formula & symmetry & theory & result \\
\hline
S$_{28}$SiSn$_4$Y$_{12}$ & P1, No. 1 & ML-DD-r2SCANH with spin-orbit coupling & excess of the smallest direct bandgap over the fundamental bandgap at the DD-r2SCANH level 0.017 eV \\
CaSc7Ni5Bi6Au15 & P-3m1 & ML-r²SCAN & L* 79.3 \\
Ca3(AsO4)2 & Amm2 & ML-r2SCAN shifted to the HSE06 gap & long-wavelength Δn 0.0223 \\
Al$_2$SiTa$_8$ & C2/m, No. 12 & ML-r²SCAN & resistivity–mean free path product (ρλ) 19.8 ×10⁻¹⁶ Ω m² \\
AlTa(PO4)2(SO4) & Cc & ML-r²SCAN & summed IR intensity ΣI_IR 19331 km/mol \\
Cu$_2$HgSe$_4$Sn & Pmn2$_1$, No. 31 & ML-r2SCAN+rVV10 & smallest intraband plasma frequency 0.35 eV \\
Cu$_2$GaIrLa & Cmcm, No. 63 & ML-r²SCAN & hyperbolic bandwidth 0.000 eV \\
AmFrSe$_2$ & R$\bar{3}$m, No. 166 & ML-r2SCAN+rVV10 & theoretical density 7.41 g/cm^3 \\